Predictions of a model fitted to DFT.

| Compound | Space group | Method | Result |
|---|---|---|---|
| TiPd15Sn4 | P4/mmm | ML-r²SCAN | elastic constant C13 141 GPa |
| Sr3InGe2O9 | P-3m1, No. 164 | ML-r²SCAN | tensile modulus 224 GPa |